A fitted model's guesses for known or invented materials (not simulated directly)

[ML-r2SCAN meta-GGA] orthorhombic Mg6Ag5Au in Cmmm, No. 65: resistivity–mean free path product along the worst axis = 11.3 ×10⁻¹⁶ Ω m²
[ML-r2SCAN meta-GGA] monoclinic Nb5MoNiCuB6 in Cm, No. 8: resistivity–mean free path product along the worst axis = 28.6 ×10⁻¹⁶ Ω m²
[ML-r²SCAN+rVV10] trigonal Sr2NdGa2 in P-3m1, No. 164: resistivity–mean free path product along the worst axis = 54 ×10⁻¹⁶ Ω m²
[ML-r2SCAN meta-GGA] tetragonal La2IrSn8 in P4/mmm, No. 123: resistivity–mean free path product along the worst axis = 33.8 ×10⁻¹⁶ Ω m²
[ML-r2SCAN meta-GGA] tetragonal La4Y4Ga in I4/mmm, No. 139: resistivity–mean free path product along the worst axis = 37.1 ×10⁻¹⁶ Ω m²
[ML-r2SCAN meta-GGA] hexagonal V8ZnIn8Rh3 in P6_3/mmc, No. 194: resistivity–mean free path product along the worst axis = 54 ×10⁻¹⁶ Ω m²
[ML-r2SCAN meta-GGA] triclinic Sr8In7Ni16Sn8Ir in P1, No. 1: resistivity–mean free path product along the worst axis = 43.9 ×10⁻¹⁶ Ω m²
[ML-r2SCAN meta-GGA] rhombohedral ordered Sr0.25Ca0.75Pt2 in R3m, No. 160: resistivity–mean free path product along the worst axis = 13.0 ×10⁻¹⁶ Ω m²